# A fitted model's guesses (not simulated directly)

[ML-r2SCAN] Dy₃Au₃Sb₄ [I-43d]: formation enthalpy = -0.94 eV atom⁻¹
[ML-r2SCAN] NaY(SeO₄)₂ (211) surface [I-4]: surface formation energy = 0.64 J m-2
[ML-r2SCAN] Hf9Al8S12 [P-3m1]: shear modulus of elasticity = 41.1 GPa
[ML-r2SCAN] SrMn₂As₂ [I4/mmm]: static k value = 23.5
[an ML model of a dielectric-dependent hybrid with spin–orbit coupling] junction between β-Al₀.₅In₀.₂₅Ga₁.₂₅O₃ and β-Al₁.₅In₀.₂₅Ga₀.₂₅O₃, pseudomorphic on β-Al₀.₅Ga₁.₅O₃(010) (remark: this method failed a lab check): conduction band offset of β-Al₁.₅In₀.₂₅Ga₀.₂₅O₃ with respect to β-Al₀.₅In₀.₂₅Ga₁.₂₅O₃ = 0.76 eV
[ML-r2SCAN] amorphous La55Hf23Mg15Zr7 oxide (remark: a learned potential made the glass): static dielectric constant = 23.1
[ML-HSE06] Lu₂CdSe₄ [Fd-3m], Luᵢ defect (remark: further charges may be stable): charge-state transition level (0/+1) referenced to the VBM = 1.57 eV
[ML-r2SCAN with HSE06's shift] a-Si₀.₄₅Li₀.₃₂Pb₀.₂₃O₁.₂₉ (remark: a learned potential made the glass; this method failed a lab check): estimated Eg (Tauc) = 4.32 eV